Surrogate-model predictions

[ML-estimated HSE06] orthorhombic Si2N2O, sulfur substituting for nitrogen next to a silicon vacancy (remark: shallow levels aren't counted): location of ε(-2/-3) above the valence band edge = 4.3 eV
[estimated HSE06] zinc-blende SiGe, substitutional N on the Si site paired with a single Mn atom replacing Ge at nearest-neighbour distance, an ordered alloy: binding energy (positive if they attract) (Mn_Ge(0) + N_Si(0) → Mn_Ge–N_Si(0)) = 1.3 eV
[ML-HSE06] cubic BN, nearest-neighbor pair of Re on the B site and substitutional Ga on the N sublattice: pair binding energy at total charge 0 = 3.52 eV
[ML-predicted r2SCAN] Si in Fd-3m, Ru hopping via vacancies, diamond-cubic, on Si's site, paired with a vacancy of Si, charge 0: hopping barrier for long-range diffusion = 1.68 eV
[ML-predicted HSE06] 4H-SiC in P63mc, Ge on C's site next to Se on C's site (remark: shallow levels aren't counted): (+1/0) level measured from the valence band maximum = 2.58 eV
[ML-estimated HSE06] zinc-blende GaAs in F-43m, Se_As-V_As pair: binding energy for E_F pinned at the valence band's top = -0.18 eV
[estimated HSE06] MgO in Fm-3m, nearest-neighbor pair of an extra, interstitial Ni atom and Ti in place of one Mg atom (remark: shallow levels aren't counted): +3/+2 level, VBM-referenced = 2.36 eV
[surrogate HSE06] sapphire (Al2O3), complex of Si on the Al sublattice and Sr on the Al sublattice at nearest-neighbour separation: complex binding energy, Si_Al(-1) + Sr_Al(-1) → Si_Al–Sr_Al(-2) = 0.08 eV
[estimated HSE06] fluorite CaF2, diffusing Pd interstitials carrying total charge +2: hopping barrier for long-range diffusion = 2.09 eV
[surrogate HSE06] zinc-blende AlAs, Br replacing an As atom next to substitutional Te on the As sublattice: neutral complex dissociation energy = 0.2 eV
[ML-HSE06] hexagonal La2O3 in P-3m1, B on La's site next to Ga on La's site (remark: shallow levels aren't counted): 0/-2 level relative to the VBM = 4.27 eV
[surrogate HSE06] wurtzite GaN, nearest-neighbor pair of a Cu_i interstitial and a vacancy on the nitrogen site: binding energy with the Fermi level at the conduction band's bottom = 2.21 eV
[surrogate HSE06] β-Si3N4, complex of calcium in place of one silicon atom and tin replacing a silicon atom: binding energy (positive if they attract) (between neutral defects) = 0.37 eV
[ML-estimated HSE06] tetragonal rutile SnO2, In on the Sn sublattice and one Ca atom in place of a host Sn atom on neighbouring sites: complex binding energy for total charge -2 = -0.05 eV
[estimated HSE06] β-Ga2O3, first-neighbour pair formed by one N atom in an interstitial position and the Be-on-Ga substitution: fixed-charge binding energy for Be_Ga(-1) + N_i(+1) → Be_Ga–N_i(0) = 1.22 eV
[estimated HSE06] wurtzite BeO, Ti_Be-V_O pair (remark: shallow levels aren't counted): transition level above valence band (+4/+2) = 1.79 eV